Estimated by a model fitted to DFT

Task: estimate the ML-estimated HSE06 result for Ta occupying one Hf site as a nearest neighbour of the B_Hf substitutional defect in monoclinic HfO2 (P21/c) (remark: shallow levels aren't counted).
Answer: transition level above valence band (-1/-2) 5.07 eV